Estimated by a model fitted to DFT

## wurtzite aluminum nitride, vacancy-assisted diffusion of substitutional P on N sites, q=-1
ML-predicted r2SCAN results
migration barrier: 4.95 eV

## zincblende gallium antimonide, Mn(i) diffusion, q=+3
estimated HSE06 results
migration barrier: 0.85 eV

## Si3N4 (P63/m), Cr migration by the interstitial mechanism, β-phase, charge +3
ML-predicted r2SCAN results
migration barrier: 0.51 eV

## 3C-silicon carbide, Zr(i) diffusion, q=+1
ML-HSE06 results
migration barrier: 2.1 eV